Values estimated by a neural network for real and hypothetical materials:

Calculations on Ti5Pt6Al [R-3c] with ML-r2SCAN yield a Drude plasma energy ħΩ_p of 2.45 eV.
With ML-r2SCAN, we obtain for AlPdSi [P4/nmm] a Drude plasma energy ħΩ_p of 6.33 eV.
Calculations on YRh3As2 [C2/m] with ML-r2SCAN yield a Drude plasma energy ħΩ_p of 2.13 eV.
Calculations on Ba2PdZnAl2 [P4mm] with ML-r2SCAN yield a Drude plasma energy ħΩ_p of 3.55 eV.
With ML-r2SCAN+rVV10, we obtain for V3Hg5Se6S [I4/mmm] a Drude plasma energy ħΩ_p of 1.97 eV.
Calculations on Y8Bi4SbS3 [Cmm2] with ML-r2SCAN+rVV10 yield a Drude plasma energy ħΩ_p of 2.77 eV.
With ML-r2SCAN, we obtain for TaVSi [P-62m] a Drude plasma energy ħΩ_p of 2.08 eV.
With ML-r2SCAN, we obtain for La4Tm2Al8Co2Mo [R-3m] a Drude plasma energy ħΩ_p of 2.19 eV.
With ML-r2SCAN, we obtain for ordered Ba0.5Ca0.5Ga2 [P6/mmm] a Drude plasma energy ħΩ_p of 3.35 eV.
Calculations on Ga3Ni4Ag9Ir8 [R-3m] with ML-r2SCAN yield a Drude plasma energy ħΩ_p of 3.76 eV.
Calculations on Y3MgNiAu2In2 [Amm2] with ML-r2SCAN yield a Drude plasma energy ħΩ_p of 3.67 eV.
Calculations on Mg4IrCu2 [R-3m] with ML-r2SCAN yield a Drude plasma energy ħΩ_p of 5.11 eV.
With ML-r2SCAN, we obtain for YMg2Ni2 [I4/mmm] a Drude plasma energy ħΩ_p of 4.99 eV.
With ML-r2SCAN, we obtain for GeRh5In2 [I4/mmm] a Drude plasma energy ħΩ_p of 3.38 eV.
With ML-r2SCAN, we obtain for Mg3Ir2Rh2Au [R-3m] a Drude plasma energy ħΩ_p of 5.15 eV.
Calculations on LiHf2Ag4 [Fd-3m] with ML-r2SCAN+rVV10, from the Fermi surface yield a direction-averaged plasma frequency of 3.34 eV.
Calculations on Ti5O [C2/c] with ML-r2SCAN yield a Drude plasma energy ħΩ_p of 2.27 eV.
With ML-r2SCAN, we obtain for Ca3Al3Cu15Ni2Sn3Ir [I4mm] a Drude plasma energy ħΩ_p of 3.97 eV.
Calculations on Fe3CoGa [Cm] with ML-r2SCAN+rVV10 yield a Drude plasma energy ħΩ_p of 5.56 eV.
Calculations on TaMn2Co3 [R-3m] with ML-r2SCAN yield a Drude plasma energy ħΩ_p of 3.02 eV.
With ML-r2SCAN, we obtain for Ta6AuRu5 [C2/m] a Drude plasma energy ħΩ_p of 3.30 eV.
Calculations on Co2GaGe [I4mm] with ML-r2SCAN yield a Drude plasma energy ħΩ_p of 4.68 eV.
With ML-r2SCAN, we obtain for Ca2Ge12Si7 [P-6] a Drude plasma energy ħΩ_p of 1.63 eV.
With ML-r2SCAN, we obtain for LaCu2Ge2 [P4/nmm] a Drude plasma energy ħΩ_p of 4.68 eV.